Values estimated by a neural network for possibly hypothetical materials (not calculations)

When vanadium at the zinc position in WZnO$_{4}$ (P2/c) is calculated with ML-r2SCAN with HSE06 band edges (remark: further charges may be stable), the transition level above valence band (+1/0) is 3.54 eV.
When Ru$_{2}$CoSr$_{3}$O$_{9}$ (I4/m) is calculated with ML-r2SCAN+U, the hole mass is 3.6 m_e.
We ran ML-r²SCAN on the neutral point defect V$_{\mathrm{Fe}}$ in AlIrFeTa (F$\bar{4}$3m) (Fe-rich growth conditions) and found that its formation energy is 0.55 eV.
We ran ML-r2SCAN with hybrid band edges on amorphous Al0.5Ga0.5O1.09N0.27 on GaN (remark: a learned potential made the glass; this method failed a lab check) and found that its electron barrier is 1.09 eV.
When amorphous Ge$_{27}$Ta$_{25}$Te$_{48}$ is calculated with ML-r2SCAN with HSE06's shift (remark: a learned potential made the glass; this method failed a lab check), the estimated Tauc gap is 1.23 eV.
We ran ML-r²SCAN on Ag$_{3}$Cu$_{3}$As$_{2}$PO$_{12}$ (Pca2$_{1}$) and found that its shear modulus is 27.0 GPa.
We ran ML-HSE on Cu$_{2}$ErLa$_{5}$BaS$_{11}$ (P$\bar{1}$) (remark: 4f levels left out) and found that its estimated band gap is 2.02 eV.
When Fm-3m Au(110) on Cmcm AgCuS(010) is calculated with ML-r2SCAN+rVV10 (remark: this method failed a lab check), the work of separation is 1.39 J/m².
We ran ML-r²SCAN on the Lu$_{5}$Si$_{3}$/ZnSe(110) metal-semiconductor junction and found that its interface energy is -1.14 J/m².
We ran ML-r2SCAN+rVV10 on the Sc$_{2}$O$_{3}$(100)/BiGaO$_{3}$(001) interface (remark: this method failed a lab check) and found that its work of separation is 1.55 J/m².
We ran ML-r2SCAN+rVV10 on Po4HgS5 (P63/m) and found that its bulk modulus is 29.1 GPa.
When the (100) surface of SrSi4P3 (Pnma) is calculated with an ML model of the study of adsorption in HSE06+D4 (starting from r2SCAN's structures), the adsorption energy of N by HSE06+D4 is -0.72 eV.
We ran an ML model of a dielectric-dependent hybrid with spin–orbit coupling on the junction between β-Ga$_{2}$O$_{3}$ and β-Al$_{1.25}$Ga$_{0.75}$O$_{3}$ grown on β-Ga$_{2}$O$_{3}$(001) (remark: this method failed a lab check) and found that its hole barrier from the first layer into the second is 0.19 eV.
When Fe$_{2}$Bi$_{3}$Ga (Fd$\bar{3}$m) is calculated with ML-r²SCAN, the formation energy is 0.25 eV per atom.
When amorphous Al$_{2}$O$_{3}$-BaO-SiO$_{2}$-Sc$_{2}$O$_{3}$ (28.4 mol% BaO, 22.4 mol% SiO$_{2}$ and 8.2 mol% Sc$_{2}$O$_{3}$, balance Al$_{2}$O$_{3}$) is calculated with ML-r2SCAN+rVV10 (remark: a learned potential made the glass), the formation energy is -3.29 eV/atom.
When a (100) slab of CuSrPS$_{4}$ (I$\bar{4}$) (from the bulk band edges) is calculated with ML-HSE, the ionization potential is 6.40 eV.